Surrogate-model predictions

| crystal | functional | remark | work of separation [J/m^2] |
|---|---|---|---|
| P6/mmm LaZn5(10-10) on P4/mmm TiAlN2(001) [rock salt (100)] | ML-estimated r2SCAN+rVV10 | - | 1.8 |
| hexagonal Ti(10-10)/full-Heusler Co2FeAl(110) junction | ML-estimated r2SCAN+rVV10 | - | 4.6 |
| Pmmn Cu3Al(001) on P-31m CaSb2O6(10-12) | ML-estimated r2SCAN+rVV10 | this method failed a lab check: work of separation | 2.1 |
| Rh(111) on a W2B(101) substrate | ML-estimated r2SCAN+rVV10 | this method has passed no lab check, and failed one on pairs that react | 5.5 |
| Pm-3m CoGa(110) on Pbam Ca2SnO4(101) | ML-estimated r2SCAN+rVV10 | this method failed a lab check: work of separation | 1.1 |
| Fm-3m Pb(100) on I4/m Nb5Se4(110) | ML-estimated r2SCAN+rVV10 | - | 0.8 |
| hexagonal Dy(0001)/hexagonal Ru7B3(11-20) junction | ML-estimated r2SCAN+rVV10 | - | 4.6 |
| hexagonal Re(10-10)/tetragonal AgGaSe2(110) junction | ML-estimated r2SCAN+rVV10 | this method failed a lab check: work of separation | 2.3 |